We used a machine-learned model to estimate what the named method would give for every value below; these are not calculations or measurements. Some random noise has been added.

The estimated HSE06 number for the total binding energy of a vacancy whose nearest neighbours include one Sb and two S in Ge (remark: all defects neutral) is 5.9 eV.
Within the estimated r2SCAN+rVV10 approximation, the work of adhesion (energy per area to part the interface into relaxed surfaces, leaving the impurity where the energy is lower) for a film of Ni(111) on SnO2(100) (rutile structure) with 3.3 atoms/nm² of C at the interface (remark: this method failed a lab check: a work of adhesion's change between two substrates) takes the value 1.7 J/m2.
What does estimated HSE06 give for the interstitial trapping energy of the defect in Si made by adding a single Mo interstitial to the vacancy-centred S3V cluster (remark: all defects neutral)? about 1.3 eV.
Result for an extra C atom between lattice sites next to Ta occupying one Ca site in fluorite CaF2, estimated HSE06 level, binding energy (separated minus paired, all defects neutral): 5.1 eV.
For a system consisting of NiAl(110) on ZrC(001) (rock salt structure) with P at a dose of 6.0e14 cm^-2 trapped beneath the film (remark: not checked against measurements), the estimated r2SCAN work of separation (relaxed separated slabs minus the joined interface, per unit area, with the impurity on its preferred side) is 1.5 J/m².
